Estimates, from a fitted model

# ML-estimated thermal conductivity [W/mK]
Zn0.25Mg0.75Se, 4.9
Sn$_{0.75}$Si$_{0.25}$NCl, 3.2
Bi$_{3}$Zr, 10
Pnma CaTi$_{0.96}$V$_{0.04}$O$_{3}$, 3.7
P-3 K$_{2}$SiAs$_{2}$S$_{6}$, 1.1
HgGeSb$_{2}$, 2.4
Sr$_{0.38}$Mn$_{0.62}$Te, 1.6
LiEr0.7Rh0.3F4, 1.6